# A fitted model's guesses for known or invented materials (not calculations)

ML-r2SCAN+rVV10 with HSE06 band edges gives a substitutional Ru impurity at the Sn site in SnS2 in I-42d, No. 122 (remark: further charges may be stable) an ε(0/1-) − Ev of 1.95 eV.

ML-r2SCAN+rVV10 predicts that the (001) surface plane of YIn in P4/nmm, No. 129 has a work function of 3.66 eV.

ML-DFT (r2SCAN) predicts that Ba3CuNb2O9 in C2/m has a r2SCAN high-frequency relative permittivity of 5.22.

ML-r2SCAN+rVV10 predicts that ZrW2(100) on top of Cu(111) (remark: this method failed a lab check) has a work of separation of 3.83 J/m2.